Surrogate-model predictions

wurtzite GaN (P63mc), substitutional N on the Ga site and one C atom in place of a host Ga atom side by side by ML-estimated HSE06 -> charge-conserving binding energy for C_Ga(+1) + N_Ga(-1) → C_Ga–N_Ga(0) 1.97 eV
monoclinic HfO2, Mo occupying one Hf site in the first coordination shell of S substituting for O by ML-HSE06 -> binding energy evaluated at mid-gap 0.43 eV
4H-SiC, C_i defect paired with the K_i defect at nearest-neighbour distance by surrogate HSE06 -> pair binding energy (C_i(-2) + K_i(+1) → C_i–K_i(-1)) 2.01 eV
theta-Al2O3, I_O-Zn_Al pair by ML-HSE06 -> binding energy (Fermi level at mid-gap) 1.2 eV